Estimated by a model fitted to DFT

Crystal	Functional	Remark	Work of separation W_sep [J m-2]
NbB(010) on CaBr2(110)	estimated r2SCAN+rVV10	this method failed a lab check: work of separation	0.7
Ca(111) on Ru(10-10)	estimated r2SCAN+rVV10	-	2.9
Y(0001) on Ti-ended CaTiO3(010) (orthorhombic perovskite structure)	estimated r2SCAN+rVV10	this method failed a lab check: a work of adhesion's change between two substrates	2.7
ScSb(100) on Nb2Se9(001)	estimated r2SCAN+rVV10	this method failed a lab check: work of separation	0.6
Fd-3m LaMg2(110) on Cmcm BaPd(010)	estimated r2SCAN+rVV10	-	1.1
Sc(0001) bonded to TaSi2(11−21) (C40 type)	estimated r2SCAN+rVV10	this method has passed no lab check, and failed one on pairs that react	3.9
P6222 NbSi2(0001) on Fm-3m ScSb(100)	estimated r2SCAN+rVV10	-	2.1
TiTc(111) on ScRh3(110)	estimated r2SCAN+rVV10	-	5.2
Nb2B3(010) on TiAlN2(001) [rock salt (100)]	estimated r2SCAN+rVV10	-	2.9
P63/mmc Pm(0001) on Pm-3m ScRh3(111)	estimated r2SCAN+rVV10	-	3.5
SrHg(110) on SnTe(110)	estimated r2SCAN+rVV10	this method failed a lab check: work of separation	1
LuIr2(111) on TaSb2(001)	estimated r2SCAN+rVV10	-	4
Nb2Se3(10-1) on Ca4Bi2O(001)	estimated r2SCAN+rVV10	this method failed a lab check: work of separation	0.6
VTc(100) on ZrGeO4(001)	estimated r2SCAN+rVV10	this method failed a lab check: work of separation	2.9
hexagonal CdSe(0001)A on Sb2Te3(0001)	estimated r2SCAN+rVV10	-	0.3
Co2FeAl(111) on CoSn(10-10)	estimated r2SCAN+rVV10	-	3.5
Nb3B2(100) on HfN(100)	estimated r2SCAN+rVV10	-	3.7
PrPt2(111) on CsICl2(01-12)	estimated r2SCAN+rVV10	this method failed a lab check: work of separation	2.1
SrBiO3(011) on InF3(01-12)	estimated r2SCAN+rVV10	-	1.1
Ti8C5(0001) on Pt3Te4(0001)	estimated r2SCAN+rVV10	-	2.8
Pt3Si(11-1) on TiAl3(112)	estimated r2SCAN+rVV10	-	4.1
Cu2SnTe3(101) on NbSb2(10-1)	estimated r2SCAN+rVV10	-	0.8
YB4(100) on β-W(111)	estimated r2SCAN+rVV10	-	3.9
Ag(001) on HfO2(110) (polar orthorhombic hafnia structure)	estimated r2SCAN+rVV10	this method failed a lab check: a work of adhesion's change between two substrates	1
Ba2CaWO6(112) on CuAlSe2(101)	estimated r2SCAN+rVV10	-	1
Cu2GeTe3(010) on NiSi(111)	estimated r2SCAN+rVV10	-	1.7
TiAl(101) bonded to TaN(11−20) (ε-TaN structure)	estimated r2SCAN+rVV10	this method has passed no lab check, and failed one on pairs that react	3.1
Pm-3m YAg(110) on P-31c Ti3O(0001)	estimated r2SCAN+rVV10	-	3
BeO(0001)B on SrMnO3(111)	estimated r2SCAN+rVV10	-	2
Pm-3m Ni3Si(110) on Cmcm CsCuO(100)	estimated r2SCAN+rVV10	this method failed a lab check: work of separation	1.7
Mg(10-10) on MnTe(0001)	estimated r2SCAN+rVV10	this method failed a lab check: work of separation	0.8
P63/mmc Hf(10-11) on Fm-3m Ni(100)	estimated r2SCAN+rVV10	-	5.1